{"compound": "Sc₂RhZn₁₆", "space_group": "R3m", "method": "ML-r²SCAN", "ωp [eV]": 3.4}
{"compound": "Sc4Au5Zn", "space_group": "P4/mmm", "method": "ML-r²SCAN", "E_form [eV per atom]": -0.8}
{"compound": "interface between Ca₅Au₂ and 4H-SiC(0001̄)", "method": "ML-r²SCAN", "γ_int [J m-2]": 1.4}
{"compound": "Pb(001) on ScN(001) (rock salt structure)", "method": "ML-r²SCAN+rVV10", "remark": "this method failed a lab check", "ideal work of separation [J m-2]": 0.6}
{"compound": "Ag2HgSiSe3S", "space_group": "P1", "method": "ML-QSGW", "predicted energy band gap [eV]": 2.0}
{"compound": "ScCdAsSe(112)", "space_group": "Pmmn", "method": "ML-r²SCAN+rVV10", "VBM depth below vacuum [eV]": 5.0}
{"compound": "bilayer Hf2SiAsSe2", "method": "ML-r²SCAN+rVV10", "remark": "this method failed a lab check", "W_sep [J m-2]": 0.40}
{"compound": "amorphous As76Se24", "method": "ML-r²SCAN+D3", "remark": "a learned potential made the glass", "E_form [eV per atom]": 0.1}